{"formula": "MgHgGeSe5", "sg": "Pmc21", "xc": "ML-r²SCAN", "hole mass [m_e]": 1.29}
{"formula": "amorphous Ti0.9Mg0.1O1.9 on an AlGaAs2 substrate", "xc": "ML-r2SCAN with hybrid band edges", "remark": "a learned potential made the glass; this method failed a lab check", "electron barrier [eV]": -0.07}
{"formula": "P-31m BaSb2O6(10-11) on Pnma Ca2SiO4(110)", "xc": "ML-r2SCAN+rVV10 with HSE06 band edges", "valence offset (film less substrate) [eV]": -1.11}
{"formula": "β-W", "case": "dilute Al solute", "xc": "ML-r²SCAN", "heat of solution from its element [eV]": 0.01}
{"formula": "cubic Na3(NH3)12AsSe4", "sg": "No. 217", "xc": "ML-r2SCAN+rVV10", "mean electron effective mass [electron masses]": 0.61}
{"formula": "(01-11)-oriented trigonal BaIn2H2 surface", "sg": "No. 164", "xc": "ML-RPBE", "adsorption energy of H by RPBE [eV]": -0.18}
{"formula": "luzonite-type In0.25Ga0.75N", "case": "H_i center", "xc": "ML-DD-RSH-CAM", "remark": "further charges may be stable", "transition level above valence band (+1/0) [eV]": 2.35}
{"formula": "melt-quenched amorphous gallium-germanium-silicon-selenium (7 at.% Ga, 12 at.% Ge, 32 at.% Si and 49 at.% Se)", "xc": "an ML model of a learned potential", "density [g/cm³]": 3.75}
{"formula": "MnCoSb", "sg": "Fm-3m", "xc": "ML-r²SCAN", "remark": "without LO-TO splitting", "highest zone-center phonon frequency [cm⁻¹]": 252}
{"formula": "K4Ho3BiSe8", "sg": "R-3m", "case": "neutral Se vacancy, Se-rich", "xc": "ML-r2SCAN+rVV10", "formation energy [eV]": 3.70}
{"formula": "cubic ordered GaAs0.875P0.125", "sg": "No. 216", "case": "C_P center, optimal growth conditions for forming the defect", "xc": "ML-r2SCAN with HSE06 band edges", "remark": "further charges may be stable", "formation energy with Fermi level in mid gap [eV]": 1.39}
{"formula": "melt-quenched amorphous La-Nb-Si-O (cation ratio La:Nb:Si = 68:28:4)", "xc": "ML-r2SCAN with HSE06's shift", "remark": "a learned potential made the glass; this method failed a lab check", "estimated Tauc gap [eV]": 4.72}